ML-DFT-r2SCAN gives rhombohedral Ba2AsF [R-3m] (T = 300 K) a lattice contribution to thermal conductivity in the isotopically pure limit of 1.68 W m⁻¹ K⁻¹.
ML-DFT-r2SCAN predicts that monoclinic Zr8O3N2 [C2/m] has an intrinsic resistivity at 300 K of 116 μΩ cm.
ML-r²SCAN+rVV10 gives Mg3CdLu8S16 [P2/m] a shear modulus G of 32.7 GPa.
an ML model of a learned potential gives Ga–Se glass (18 at.% Ga and 82 at.% Se) a ρ_mass of 4.31 g/cm³.
ML-r²SCAN+rVV10 gives a cubic ScSb (100)/tetragonal AgAuF4 (112) junction (remark: this method failed a lab check) an ideal work of separation (W_sep) of 2.64 J/m^2.
ML-DD-RSH-CAM predicts that Sb on Ca's site in Ca3BSbS3N2O4 [P63/mmc] (remark: further charges may be stable) has an acceptor level (-1/0) above Ev of 2.89 eV.
ML-DFT-r2SCAN predicts that orthorhombic magnesium metasilicate [Cmcm] (remark: without LO-TO splitting) has a highest Γ-point phonon frequency of 856 cm⁻¹.
ML-DFT-r2SCAN gives Mg2RhAs [Pmmm] a shear modulus G of 26.0 GPa.
ML-r²SCAN with HSE06 band edges predicts that TiOs on CdTe(001) (remark: this method failed a lab check) has an electron injection barrier of 0.50 eV.
ML-HSE06 + SOC gives the junction between Al0.5Ga0.5As0.9375P0.0625 and AlAs1−xPx (x = 0.4375) on a (110) AlAs0.875Sb0.125 substrate (remark: this method failed a lab check) a valence band offset ΔEv (positive if lower in AlAs0.5625P0.4375) of 0.40 eV.
ML-r²SCANh predicts that tetragonal Mg28CdBr2GeO32 [I4/mmm] has a formation energy per atom of -2.72 eV per atom.
ML-r²SCAN+rVV10 with HSE06 band edges gives trigonal Ge2Sb2Te5 (0001) grown on cubic BP (111)B a valence band offset ΔEv (positive if lower in BP) of 0.39 eV.